Machine-learning estimates, not calculations

{"compound": "NdGa2(10-12)/VIr3(100) stack", "method": "ML-r²SCAN+rVV10", "ideal work of separation (W_sep) [J m-2]": 3.98}
{"compound": "Pm-3m TbZn(110) on P3221 SiO2(10-11)", "method": "ML-r²SCAN+rVV10", "remark": "this method failed a lab check: work of separation", "ideal work of separation (W_sep) [J m-2]": 2.82}
{"compound": "ZrC(100)/Ca3VN3(001) stack", "method": "ML-r²SCAN+rVV10", "remark": "this method failed a lab check: work of separation", "ideal work of separation (W_sep) [J m-2]": 2.38}
{"compound": "YCuO2(11-22)/Li3TaO4(001) stack", "method": "ML-r²SCAN+rVV10", "ideal work of separation (W_sep) [J m-2]": 1.39}
{"compound": "Na(110) coating on Pd2Si(0001)", "method": "ML-r²SCAN+rVV10", "remark": "this method has passed no lab check, and failed one on pairs that react", "separation work [J m-2]": 1.49}
{"compound": "AlGaN2(010) [wurtzite (10-10)]/ScNbO4(010) stack", "method": "ML-r²SCAN+rVV10", "ideal work of separation (W_sep) [J m-2]": 1.74}
{"compound": "R3m InSe(0001) on P-3m1 CaMg2Sb2(0001)", "method": "ML-r²SCAN+rVV10", "ideal work of separation (W_sep) [J m-2]": 0.31}
{"compound": "TiSe(10-10)/K(110) stack", "method": "ML-r²SCAN+rVV10", "ideal work of separation (W_sep) [J m-2]": 0.62}
{"compound": "RuAl(100)/Gd2BiO2(103) stack", "method": "ML-r²SCAN+rVV10", "ideal work of separation (W_sep) [J m-2]": 2.84}
{"compound": "Al(001) coating on Y2O3(110)", "method": "ML-r²SCAN+rVV10", "remark": "this method failed a lab check: a work of adhesion's change between two substrates", "separation work [J m-2]": 1.27}
{"compound": "Fm-3m YSb(100) on Im-3m Na(100)", "method": "ML-r²SCAN+rVV10", "ideal work of separation (W_sep) [J m-2]": 0.65}
{"compound": "IrO2(100)/FeSn(10-10) stack", "method": "ML-r²SCAN+rVV10", "ideal work of separation (W_sep) [J m-2]": 3.12}
{"compound": "Pm-3m PdCu3(100) on P6/mmm YGa2(11-20)", "method": "ML-r²SCAN+rVV10", "ideal work of separation (W_sep) [J m-2]": 3.21}
{"compound": "YRh2(100)/LuMg(100) stack", "method": "ML-r²SCAN+rVV10", "ideal work of separation (W_sep) [J m-2]": 4.09}
{"compound": "Zn(10-10)/Sr3P2O8(01-15) stack", "method": "ML-r²SCAN+rVV10", "remark": "this method failed a lab check: work of separation", "ideal work of separation (W_sep) [J m-2]": 0.66}
{"compound": "TbMg(111)/Y2C(0001) stack", "method": "ML-r²SCAN+rVV10", "ideal work of separation (W_sep) [J m-2]": 1.73}
{"compound": "TbZn(110)/BiGaO3(001) stack", "method": "ML-r²SCAN+rVV10", "remark": "this method failed a lab check: work of separation", "ideal work of separation (W_sep) [J m-2]": 2.32}
{"compound": "ScTaO4(010)/Ba2ZnSb2(010) stack", "method": "ML-r²SCAN+rVV10", "ideal work of separation (W_sep) [J m-2]": 1.03}
{"compound": "Fd-3m PrPt2(100) on Pm-3m LaPb3(100)", "method": "ML-r²SCAN+rVV10", "ideal work of separation (W_sep) [J m-2]": 2.16}
{"compound": "CoSn2(110)/Cu(111) stack", "method": "ML-r²SCAN+rVV10", "ideal work of separation (W_sep) [J m-2]": 2.15}
{"compound": "MgPd(100)/Bi2Te2Se(0001) stack", "method": "ML-r²SCAN+rVV10", "remark": "this method failed a lab check: work of separation", "ideal work of separation (W_sep) [J m-2]": 1.24}
{"compound": "Co2Al9(011)/BaBiO3(001) stack", "method": "ML-r²SCAN+rVV10", "remark": "this method failed a lab check: work of separation", "ideal work of separation (W_sep) [J m-2]": 2.8}
{"compound": "Pt(111)/InBO3(10-14) stack", "method": "ML-r²SCAN+rVV10", "remark": "this method failed a lab check: work of separation", "ideal work of separation (W_sep) [J m-2]": 1.19}
{"compound": "CuMnAs(001)/Ho(10-10) stack", "method": "ML-r²SCAN+rVV10", "ideal work of separation (W_sep) [J m-2]": 3.13}
{"compound": "SiO2(101) (I-42d)/OsP2(010) stack", "method": "ML-r²SCAN+rVV10", "ideal work of separation (W_sep) [J m-2]": 1.88}
{"compound": "Pm-3n Nb3Sn(100) on I4/mmm TiAl3(112)", "method": "ML-r²SCAN+rVV10", "ideal work of separation (W_sep) [J m-2]": 3.38}
{"compound": "Ti3AlC2(0001)/TiSb2(101) stack", "method": "ML-r²SCAN+rVV10", "ideal work of separation (W_sep) [J m-2]": 3.32}
{"compound": "TaON(100)/Cr2O3(01-12) stack", "method": "ML-r²SCAN+rVV10", "ideal work of separation (W_sep) [J m-2]": 3.13}
{"compound": "Ni2B(110)/Tb(10-11) stack", "method": "ML-r²SCAN+rVV10", "ideal work of separation (W_sep) [J m-2]": 4.15}
{"compound": "ScNiBi(110)/Ba2ZrO4(001) stack", "method": "ML-r²SCAN+rVV10", "ideal work of separation (W_sep) [J m-2]": 1.24}
{"compound": "TaNi3(010)/ZrGe(110) stack", "method": "ML-r²SCAN+rVV10", "ideal work of separation (W_sep) [J m-2]": 3.74}
{"compound": "Si2N2O(100)/ScBO3(10-11) stack", "method": "ML-r²SCAN+rVV10", "ideal work of separation (W_sep) [J m-2]": 2.75}